Approximate values from a learned model for real and hypothetical materials

amorphous 75Y2O3–16La2O3–9Bi2O3 (mol%)
functional: ML-r2SCAN with HSE06's shift
remark: a learned potential made the glass; this method failed a lab check
predicted E_Tauc: 4.01 eV

orthorhombic diniobium pentoxide (Nb2O5) (P21212), N_O defect
functional: ML-r2SCAN with HSE06 band edges
remark: further charges may be stable
donor level (+/0) above Ev: 1.32 eV

monoclinic Sr2LaPaN4 (P2/m)
functional: ML-r2SCAN meta-GGA
total (electronic + ionic) dielectric constant: 61.1

TiAl(101) in contact with zinc blende-type BN(110)
functional: ML-r2SCAN+rVV10 with HSE06 band edges
n-type barrier height: 3.12 eV

amorphous 88CaO–12SiO2 (mol%)
functional: ML-r2SCAN+rVV10
remark: a learned potential made the glass
energy of formation ΔEf: -3.10 eV per atom

tetragonal LiRaPo2 (001) surface (P4/nmm)
functional: an ML model of the study of adsorption in HSE06+D4 (starting from r2SCAN+rVV10's structures)
ΔE_ads of H (HSE06-D4): 0.67 eV

monoclinic FeNi3Pd2 (C2/m)
functional: ML-r2SCAN meta-GGA
predicted band gap: 0.00 eV

Cd(0001) on YPO4(100) (zircon structure)
functional: ML-r2SCAN+rVV10 with HSE06 band edges
n-type barrier height: 3.16 eV

cubic GaAs(110) on tetragonal Ga2AsP(001) [zincblende (100)]
functional: ML-r2SCAN+rVV10
remark: this method failed a lab check
work of separation: 1.13 J/m²

rhombohedral Fe2(MoO4)3 (10-11) surface (R-3), from the bulk band edges
functional: ML-r2SCAN+U
ionization potential: 9.01 eV

Pd(111) in contact with BaWO4(001)
functional: ML-r2SCAN+rVV10
remark: this method failed a lab check
work of separation: 0.74 J/m²

chalcopyrite-type CuPN2(100) on hexagonal Mg(0001)
functional: ML-r2SCAN+rVV10
remark: this method failed a lab check
work of separation: 2.68 J/m²

amorphous Si48Ge37Al15 oxynitride with 45% N
functional: ML-r2SCAN+rVV10
remark: a learned potential made the glass
energy of formation ΔEf: -1.69 eV per atom

monoclinic cadmium metasilicate (CdSiO3) (C2/c), (10-1) surface plane, from the bulk band edges
functional: ML-HSE06 hybrid DFT
ionization potential: 8.51 eV

monoclinic NiSb2O4 (P21/c)
functional: ML-HSE06, on the structure from r2SCAN+U
ion-clamped dielectric constant from the HSE06 hybrid functional: 4.64

orthorhombic Zr2Ru3Ge5 (021) surface (Ibam)
functional: ML-r2SCAN meta-GGA
work function φ: 4.41 eV